Surrogate-model predictions

| compound | symmetry | system | theory | remark | result |
|---|---|---|---|---|---|
| diamond (C) | - | vanadium interstitial defect neighboring a copper interstitial defect | ML-predicted HSE06 | shallow levels aren't counted | transition level above valence band (+1/0) 3 eV |
| zinc-blende InP | - | W at a site normally held by In with Si at a site normally held by In as its nearest neighbour | ML-HSE06 | shallow levels aren't counted | transition level above valence band (+2/+1) 1.03 eV |
| wurtzite AlN | - | Si replacing an Al atom beside substitutional Mn on the Al sublattice | estimated HSE06 | shallow levels aren't counted | transition level above valence band (+3/+2) 0.03 eV |
| β-Si3N4 | - | interstitial Fe and C on the N sublattice on neighbouring sites | ML-predicted HSE06 | shallow levels aren't counted | location of ε(+2/+1) above the valence band edge 0.89 eV |
| quartz-type GeO2 | - | Al on Ge's site next to Sn on Ge's site | ML-predicted HSE06 | shallow levels aren't counted | transition level above valence band (+1/0) 0.61 eV |
| m-ZrO2 | - | complex of F on the O site and an extra, interstitial Co atom | surrogate HSE06 | shallow levels aren't counted | ε(+2/+1) referenced to the valence band edge 3.75 eV |
| hexagonal BN | - | Al replacing a B atom next to Mo replacing a B atom | surrogate HSE06 | shallow levels aren't counted | energy of the +3/+2 transition above the valence band top 0.41 eV |
| Hf0.5Zr0.5O2 in hafnia's polar orthorhombic form, with Hf and Zr in alternate (001) planes | - | complex of substitutional tungsten on the zirconium sublattice and the oxygen vacancy | ML-HSE06 | shallow levels aren't counted | -2/-4 charge-state transition energy above the VBM 5.07 eV |
| hexagonal GaN | - | Fe_Ga-Cu_i complex | ML-predicted HSE06 | shallow levels aren't counted | E(+2/+1) − E_VBM 0.73 eV |
| sinoite (Si2N2O) | - | Ca-on-Si substitution paired with H at an interstitial site at nearest-neighbour distance | estimated HSE06 | shallow levels aren't counted | ε(-1/-3) above the valence band maximum 5.72 eV |
| zinc-blende ZnTe | - | complex of the Cl_Te substitutional defect and the Na_Zn substitutional defect at nearest-neighbour separation | ML-HSE06 | shallow levels aren't counted | (0/-2) level measured from the valence band maximum 2.11 eV |
| HfO2 | Pca21 | Hf vacancy and the Cr interstitial on neighbouring sites | ML-HSE06 | shallow levels aren't counted | thermodynamic charge transition level (-5/-6) from the valence band 6.06 eV |
| diamond cubic Si | Fd-3m | complex of a Cu interstitial and a Na interstitial | ML-predicted HSE06 | shallow levels aren't counted | transition level above valence band (+1/0) 0.95 eV |
| crystalline InGaZnO4, with Ga and Zn ordered in rows | - | Ga vacancy beside Be replacing a Zn atom | ML-estimated HSE06 | shallow levels aren't counted | -2/-3 level, VBM-referenced 1.8 eV |
| hafnon (HfSiO4) | - | Mg substituting for Hf with substitutional C on the Si site as its nearest neighbour | ML-predicted HSE06 | shallow levels aren't counted | energy of the 0/-1 transition above the valence band top 1.25 eV |
| 4H-SiC | P63mc | complex of O at a C site and a Sc_Si substitution | ML-HSE06 | shallow levels aren't counted | +1/0 thermodynamic level (from VBM) 2.52 eV |
| bixbyite Y2O3 | - | C_i defect and K at a site normally held by Y on neighbouring sites | ML-HSE06 | shallow levels aren't counted | -1/-2 level, VBM-referenced 3.51 eV |
| litharge-type SnO | - | K at a Sn site next to Re replacing a Sn atom | surrogate HSE06 | shallow levels aren't counted | E(+1/0) − E_VBM 0.55 eV |
| quartz (SiO2) | P3221 | vacancy of O next to interstitial Na | ML-predicted HSE06 | shallow levels aren't counted | E(+3/+1) − E_VBM 1.65 eV |
| β-Ga2O3 | C2/m | Cu substituting for Ga adjacent to the V_Ga defect | surrogate HSE06 | shallow levels aren't counted | ε(+2/+1) − E_V 0.43 eV |
| anatase TiO2 | - | Ca atom occupying a Ti site paired with substitutional Hf on the Ti sublattice | ML-predicted HSE06 | shallow levels aren't counted | +2/+1 thermodynamic level (from VBM) 0.65 eV |
| α-Al2O3 | - | Hf-on-Al substitution and Fe at a site normally held by Al on neighbouring sites | ML-HSE06 | shallow levels aren't counted | location of ε(+2/+1) above the valence band edge 0.69 eV |
| cubic Sc2O3 | Ia-3 | Cl on O's site next to W on Sc's site | estimated HSE06 | shallow levels aren't counted | ε(+2/+1) above the valence band maximum 4.18 eV |
| zinc-blende CdTe | F-43m | Hf_Cd-V_Te pair | ML-predicted HSE06 | shallow levels aren't counted | transition level above valence band (+2/+1) 1.35 eV |
| zinc-blende GaSb | - | single Ca atom replacing Ga in the first coordination shell of a single Ni interstitial | ML-estimated HSE06 | shallow levels aren't counted | ε(0/-1) − E_V 0.13 eV |
| cubic GaAs | - | O replacing an As atom next to a Sc_Ga substitution | surrogate HSE06 | shallow levels aren't counted | ε(+1/-1) − E_V 0.89 eV |
| wurtzite ZnO | - | Br replacing an O atom paired with Si in place of one O atom | estimated HSE06 | shallow levels aren't counted | location of ε(+2/+1) above the valence band edge 0.61 eV |
| zinc-blende SiGe | - | first-neighbour pair formed by Pd substituting for Si and W at a site normally held by Ge, an ordered alloy | ML-predicted HSE06 | shallow levels aren't counted | E(+1/0) − E_VBM 0.17 eV |
| molybdenite (MoS2) | P63/mmc | C on S's site next to In on Mo's site | ML-estimated HSE06 | shallow levels aren't counted | transition level for -1/-2 relative to the VBM 0.58 eV |
| germanium | - | Al on Ge's site next to In on Ge's site | ML-HSE06 | shallow levels aren't counted | transition level above valence band (0/-1) 0.15 eV |
| ceria (CeO2) | - | Hf on Ce's site next to In on Ce's site | ML-HSE06 | shallow levels aren't counted | transition level above valence band (0/-1) 0.95 eV |
| 2H-WSe2 | P63/mmc | iron on the tungsten site next to an extra, interstitial carbon atom | estimated HSE06 | shallow levels aren't counted | +2/0 level, VBM-referenced 0.27 eV |